crystalline CuTc gate on a-HfO2, with 2 interfacial O atoms per nm² by ML-r²SCAN (remark: a learned potential made the glass; this method failed a lab check) -> effective work function (EWF) 4.62 eV
LaY gate on a-ZrO2 by ML-r²SCAN (remark: a learned potential made the glass; this method failed a lab check) -> effective work function (EWF) 3.60 eV
largely disordered Ni3Lu gate on a-Al2O3 by ML-r²SCAN (remark: a learned potential made the glass; this method failed a lab check) -> effective work function (EWF) 3.81 eV
largely disordered PtZr on amorphous HfO2 by ML-r²SCAN (remark: a learned potential made the glass; this method failed a lab check) -> effective work function (EWF) 3.67 eV
crystalline W3Al gate on a-HfO2, with 7 interfacial O atoms per nm² by ML-r²SCAN (remark: a learned potential made the glass; this method failed a lab check) -> effective work function (EWF) 4.13 eV
crystalline Ti3AlN4 gate on a-Al2O3, with 7 interfacial O atoms per nm² by ML-r²SCAN (remark: a learned potential made the glass; this method failed a lab check) -> effective work function (EWF) 5.77 eV
Ga3Pt gate on a-HfO2, with 4.5 interfacial O atoms per nm² by ML-r²SCAN (remark: a learned potential made the glass; this method failed a lab check) -> effective work function (EWF) 4.41 eV
largely disordered Y3Mo on amorphous Al2O3 by ML-r²SCAN (remark: a learned potential made the glass; this method failed a lab check) -> effective work function (EWF) 3.27 eV
Sn3Al on amorphous HfO2 by ML-r²SCAN (remark: a learned potential made the glass; this method failed a lab check) -> effective work function (EWF) 3.80 eV
CaNb gate on a-Al2O3, with 7 interfacial O atoms per nm² by ML-r²SCAN (remark: a learned potential made the glass; this method failed a lab check) -> effective work function (EWF) 3.17 eV
MoHf gate on a-HfO2 by ML-r²SCAN (remark: a learned potential made the glass; this method failed a lab check) -> effective work function (EWF) 3.59 eV
Zr3Sn on amorphous Al2O3 by ML-r²SCAN (remark: a learned potential made the glass; this method failed a lab check) -> effective work function (EWF) 3.76 eV
OsTa gate on a-HfSiO4 by ML-r²SCAN (remark: a learned potential made the glass; this method failed a lab check) -> effective work function (EWF) 4.26 eV
LaRe gate on a-ZrO2 by ML-r²SCAN (remark: a learned potential made the glass; this method failed a lab check) -> effective work function (EWF) 3.54 eV
CdTc gate on a-HfO2, with 4.5 interfacial O atoms per nm² by ML-r²SCAN (remark: a learned potential made the glass; this method failed a lab check) -> effective work function (EWF) 4.57 eV
largely disordered Al3Hf gate on a-ZrO2 by ML-r²SCAN (remark: a learned potential made the glass; this method failed a lab check) -> effective work function (EWF) 3.65 eV
TaHf on amorphous Al2O3 by ML-r²SCAN (remark: a learned potential made the glass; this method failed a lab check) -> effective work function (EWF) 3.70 eV
Re3Y on amorphous ZrO2 by ML-r²SCAN (remark: a learned potential made the glass; this method failed a lab check) -> effective work function (EWF) 3.61 eV
Ru3Be on amorphous ZrO2 by ML-r²SCAN (remark: a learned potential made the glass; this method failed a lab check) -> effective work function (EWF) 4.37 eV
AlBa gate on a-Al2O3, with 7 interfacial O atoms per nm² by ML-r²SCAN (remark: a learned potential made the glass; this method failed a lab check) -> effective work function (EWF) 3.22 eV
crystalline MoRe on amorphous Al2O3 with 2 O/nm² between them by ML-r²SCAN (remark: a learned potential made the glass; this method failed a lab check) -> effective work function (EWF) 4.56 eV
Y3Mo gate on a-Al2O3 by ML-r²SCAN (remark: a learned potential made the glass; this method failed a lab check) -> effective work function (EWF) 3.38 eV
crystalline Nb3Tc gate on a-Al2O3, with 2 interfacial O atoms per nm² by ML-r²SCAN (remark: a learned potential made the glass; this method failed a lab check) -> effective work function (EWF) 4.07 eV
Al3W gate on a-HfO2 by ML-r²SCAN (remark: a learned potential made the glass; this method failed a lab check) -> effective work function (EWF) 3.53 eV